Formula & Space group & Case & Method & Remark & Result \\
\hline
GaAl7O12 & R-3 & Mg on Al's site & ML-r2SCAN with HSE06 band edges & further charges may be stable & transition level ε(0/-1) measured from the VBM 1.45 eV \\
hexagonal Ba$_4$Ta$_2$O$_9$ (0001) on a hexagonal ruthenium (0001) substrate & - & - & ML-r2SCAN+rVV10 & this method failed a lab check & ideal work of separation (W$_{sep}$) 0.44 J m⁻² \\
NaSrScCl$_6$ & No. 163 & - & ML-r2SCAN+rVV10 & - & conduction-band effective mass 18.8 m_0 \\
Pd3Al & P4/mbm & (101) surface & an ML model of the study of adsorption in HSE06 (starting from r2SCAN's structures) & - & DFT-HSE06 adsorption energy of atomic fluorine -0.71 eV \\
BiPSeO$_3$ & No. 11 & - & ML-r2SCAN+rVV10 & - & conduction-band effective mass 0.59 m_0 \\
bilayer Nb$_3$SiTe$_6$ & - & - & ML-r2SCAN+rVV10 & this method failed a lab check & work of adhesion (W$_{ad}$) 0.360 J m⁻² \\
Gd2ReO5 & P4/n & Gd and Re on each other's sites, charge: 0 & ML-r2SCAN & - & site-exchange energy for two neighboring atoms 5.91 eV \\
Pd$_5$Cu$_2$In & No. 71 & - & ML-r2SCAN & - & plasma energy ħω_p 4.99 eV \\
germanium scandium oxynitride glass (Sc/(Ge+Sc) = 0.03, N/(N+O) = 0.08) & - & - & ML-r2SCAN & a learned potential made the glass & energy of formation per atom -1.99 eV per atom \\
C$_{14}$H$_{16}$N$_2$O & No. 2 & S atom occupying an O lattice site (S$_\text{O}$), in the growth that favours it most & ML-r2SCAN with HSE06 band edges & further charges may be stable & energy of defect formation with the Fermi level at the gap centre 0.38 eV \\
orthorhombic Sr$_3$As$_4$ (110)/zinc-blende zinc telluride (100), coincidence cell 2 & - & - & ML-r2SCAN+rVV10 with HSE06 band edges & - & hole barrier from Sr$_3$As$_4$ into ZnTe -0.06 eV \\
K$_2$Au$_5$Zn$_4$ & No. 12 & - & ML-r2SCAN & - & modulus of rigidity (G) 16.9 GPa \\